ML estimates for real and hypothetical materials.

Q: What does ML-DD-r²SCANH with spin-orbit coupling give for tetragonal Na$_{4}$Mg$_{3}$MnCa$_{4}$Al$_{4}$S$_{16}$ (I$\bar{4}$)?
A: The estimated band gap is 4.92 eV.

Task: estimate the ML-DFT-HSE06 result for cubic Mg$_{20}$GeAs$_{12}$ (Im$\bar{3}$).
Answer: estimated band gap 1.57 eV

Task: estimate the ML-DFT-HSE06 result for rhombohedral cobalt gold nitride CoAu$_{7}$N$_{16}$ (R$\bar{3}$).
Answer: estimated band gap 0.24 eV

Q: What does ML-DFT-HSE06 give for Cs2SrPuO4 (P2/m)?
A: The estimated band gap is 2.86 eV.